Estimated by a model fitted to DFT

With surrogate HSE06, we obtain for the first-neighbour pair formed by Ge substituting for Si and Na substituting for Si in 4H-SiC (remark: shallow levels aren't counted) a ε(0/-1) − E_V of 0.85 eV.
With ML-estimated HSE06, we obtain for a nearest-neighbor pair of substitutional Te on the Ge sublattice and Mg substituting for Ge in germanium a binding energy of the complex formed via Mg_Ge(-2) + Te_Ge(+2) → Mg_Ge–Te_Ge(0) of 1.54 eV.
With ML-estimated HSE06, we obtain for a nearest-neighbor pair of lithium at a magnesium site and indium at a magnesium site in MgO (space group Fm-3m) (remark: shallow levels aren't counted) a +1/0 charge-state transition energy above the VBM of 0.01 eV.
Calculations on the Mo_B-Co_i complex in zinc-blende BAs with ML-estimated HSE06 (remark: shallow levels aren't counted) yield a ε(+1/0) − E_V of 1.24 eV.
With ML-predicted HSE06, we obtain for Li at a site normally held by Hf immediately neighbouring O on the Hf sublattice in monoclinic HfO2 (space group P21/c) a pair binding energy for a Fermi level at mid-gap of 0.9 eV.
With estimated HSE06, we obtain for the Be_Zr-Cu_Zr complex in monoclinic ZrO2 a binding energy of the complex formed via Be_Zr(-2) + Cu_Zr(-1) → Be_Zr–Cu_Zr(-3) of 0.52 eV.
With ML-estimated r2SCAN, we obtain for In interstitial carrying total charge +1 in GeO2 (space group P42/mnm) (rutile) a migration barrier of 0.71 eV.
With ML-estimated HSE06, we obtain for the nearest-neighbour pair of Au on the C sublattice and one H atom in an interstitial position in diamond (C) (remark: shallow levels aren't counted) a ε(-1/-2) above the valence band maximum of 3.94 eV.
Calculations on hafnium replacing an aluminum atom paired with an iron atom at an interstitial site in α-Al2O3 with estimated HSE06 yield a binding energy (Fermi level at the conduction band's bottom) of 1.35 eV.
Calculations on interstitially diffusing Ta, q = +5 in bixbyite Sc2O3 with ML-HSE06 yield a rate-limiting migration barrier of 2.33 eV.
Calculations on a S_As substitution next to a C_i interstitial in zinc-blende AlAs with surrogate HSE06 yield an association energy for S_As(+1) + C_i(0) → S_As–C_i(+1) of 0.47 eV.
With surrogate HSE06, we obtain for the Fe_Y substitutional defect as a nearest neighbour of substitutional Zn on the Y site in cubic Y2O3 (space group Ia-3) (remark: shallow levels aren't counted) a thermodynamic +2/+1 level above the valence band of 0.62 eV.
Calculations on a single Nb atom replacing Ga as a nearest neighbour of substitutional Ca on the Ga site in wurtzite GaN (space group P63mc) with ML-HSE06 (remark: shallow levels aren't counted) yield a transition level above valence band (+1/0) of 2.61 eV.
With ML-estimated r2SCAN, we obtain for P(i), q = -1 in ZnTe (space group F-43m) (zinc-blende) a migration barrier of 0.65 eV.
Calculations on a complex of a sodium atom occupying a gallium site and a tellurium atom occupying a phosphorus site in zinc-blende GaP with surrogate HSE06 yield an association energy for Na_Ga(-2) + Te_P(+1) → Na_Ga–Te_P(-1) of 0.98 eV.
Calculations on substitutional Mo on the Ga site in the first coordination shell of the O_As substitutional defect in In0.5Ga0.5As, with In and Ga in alternate (001) planes (the real alloy is mostly random) with estimated HSE06 (remark: shallow levels aren't counted) yield a +2/+1 charge-state transition energy above the VBM of 0.08 eV.
Calculations on I on the O site paired with a H_i interstitial in HfZrO4 (space group Pc) (an ordered alloy) with ML-HSE06 yield a neutral-state association energy of 2.95 eV.
Calculations on an extra Si atom between lattice sites adjacent to substitutional S on the N site in orthorhombic Si2N2O with ML-predicted HSE06 yield a binding energy (attraction positive) for S_N(-1) + Si_i(-2) → S_N–Si_i(-3) of 0.06 eV.
With estimated HSE06, we obtain for the 1NN complex of one W atom in place of a host Si atom with the Lu-on-Si substitution in hafnon, HfSiO4 (remark: shallow levels aren't counted) a E(+2/+1) − E_VBM of 0.52 eV.
Calculations on a Sr_Mo substitution beside silicon replacing a molybdenum atom in 2H-MoS2 with ML-HSE06 yield a binding energy for Si_Mo(0) + Sr_Mo(-1) → Si_Mo–Sr_Mo(-1) of 1.24 eV.
Calculations on the first-neighbour pair formed by the K_In substitutional defect and W on the In sublattice in bixbyite In2O3 (space group Ia-3) with estimated HSE06 yield a defect-pair binding energy for K_In(-1) + W_In(+3) → K_In–W_In(+2) of 1.66 eV.
With surrogate HSE06, we obtain for In on the Zn site next to a Be interstitial in wurtzite ZnO (space group P63mc) a binding energy (positive if they attract) (In_Zn(+1) + Be_i(+2) + 2 e⁻ → In_Zn–Be_i(+1)) of -0.57 eV.
With ML-predicted HSE06, we obtain for O at an interstitial site next to substitutional Te on the O site in β-Ga2O3 an association energy for Te_O(+3) + O_i(+1) → Te_O–O_i(+4) of 1.36 eV.
Calculations on a nearest-neighbor pair of an As_In substitution and Al on the In site in zinc-blende InP with ML-estimated HSE06 yield a binding energy evaluated at the valence band's top of -0.02 eV.